* interface of BaSnO3 with NaSbO3 on a (001) SrGeO3 substrate: an ML model of a dielectric-dependent hybrid + spin-orbit coupling (remark: this method failed a lab check) ΔEc (second layer relative to the first layer) -0.50 eV